{"formula": "ZrIr3(111)/CaCN2(01-12)", "xc": "ML-r²SCAN+rVV10 with HSE06 band edges", "remark": "this method failed a lab check", "n-type SBH [eV]": 2.46}
{"formula": "Ru(10-11)/GaF3(10-14)", "xc": "ML-r²SCAN+rVV10 with HSE06 band edges", "remark": "this method failed a lab check", "n-type SBH [eV]": 2.31}
{"formula": "TaN(10-10) (P-62m)/YF3(111)", "xc": "ML-r²SCAN+rVV10 with HSE06 band edges", "remark": "this method failed a lab check", "n-type SBH [eV]": 3.20}
{"formula": "Pm-3m BaNbO3(100) on Fm-3m CeO2(111)", "xc": "ML-r²SCAN+rVV10 with HSE06 band edges", "remark": "this method failed a lab check", "n-type SBH [eV]": 0.75}